Surrogate-model predictions

monoclinic HfO2, W_Hf substitution beside a Na_Hf substitution / surrogate HSE06 (remark: shallow levels aren't counted) / -3/-4 level relative to the VBM 5.67 eV